Surrogate-model predictions for materials that may not exist (not calculations):

We ran ML-r²SCAN on amorphous Si–Ta–Al–O (13.7 at.% Si, 11.7 at.% Ta, 7.2 at.% Al and 67.4 at.% O) (remark: a learned potential made the glass) and found that its ΔE_form is -3.0 eV/atom.

We ran ML-r²SCAN on Au8Zn2Al (space group C2/m, monoclinic) and found that its E_form is -0.2 eV/atom.

We ran ML-r²SCAN+rVV10 on a (01-2) slab of GeNbTe3 (space group P-1, triclinic) and found that its work function φ is 4.8 eV.

When Mo4AmO10 (space group Cmce) is calculated with ML-r²SCAN, the E_form is -2.3 eV/atom.

When amorphous Te–Al–Si–O (27.1 at.% Te, 5.5 at.% Al, 1.7 at.% Si and 65.8 at.% O) is calculated with ML-r²SCAN+rVV10 (remark: a learned potential made the glass), the density is 5.1 g/cm³.

When Ra5Sb2Te2 (space group Cmce) is calculated with ML-r²SCAN+rVV10, the bulk modulus B is 27 GPa.

We ran ML-r²SCAN on CrIr2Zn (space group I4/mmm, tetragonal) and found that its elastic shear modulus is 112 GPa.

When amorphous FeSnCoSi (atomic ratio Fe:Sn:Co:Si = 65:13:10:12) is calculated with ML-r²SCAN (remark: a learned potential made the glass), the density is 7.5 g/cm³.